## Ni8Sn3GeO16 (No. 227)
ML-PBEsol+U results
static ε_r: 10.0